## rhombohedral Cs2LiAgTe2S6 (R3m)
ML-r2SCAN and r2SCAN+rVV10 results
static relative permittivity: 10

## P4/mmm FePt(001) on I4/mcm KN3(100)
ML-r2SCAN+rVV10 with HSE06 band edges results
remark: this method failed a lab check
Schottky barrier height for electrons: 2.4 eV

## amorphous SiO2–HfO2 dielectric stack incorporating a layer of Pb–Sr–O with cation fractions of 50% Pb and 50% Sr
ML-r²SCAN results
remark: a learned potential made the glass; this method failed a lab check; the HfO2 is largely crystalline
threshold voltage shift: -1.10 V

## Na2ZnH4 (Pnma), H vacancy
ML-r2SCAN with HSE06 band edges results
remark: further charges may be stable
trap level Et − Ev (+/0): 3.1 eV

## tetragonal LaAg12Al3 (P4/mmm)
ML-r²SCAN results
free-carrier plasma frequency: 4.9 eV

## Tc3Sr gate electrode on HfSiO4
ML-r²SCAN results
remark: a learned potential made the glass; this method failed a lab check
effective work function: 3.6 eV

## hexagonal HfRhGa (P-62m)
ML-r²SCAN results
E_form: -0.9 eV/atom

## Ca3Ni7Cu2 (R-3m)
ML-r²SCAN results
K0: 111 GPa

## Ag2ScAlO4 (Pc)
ML-r²SCAN results
r2SCAN-calculated ε_inf: 4.2

## trigonal Mo6As4Se3SO9 (P3m1)
ML-r2SCAN+rVV10 results
direction-averaged coefficient of linear thermal expansion (CLTE) at 300 K: 7 ppm/°C

## cubic Sc2OsAu (Fm-3m)
ML-r2SCAN+rVV10 results
elastic shear modulus: 54 GPa

## TiN(001) on CaWO4(001)
ML-r2SCAN+rVV10 with HSE06 band edges results
Schottky barrier height for electrons: 0.6 eV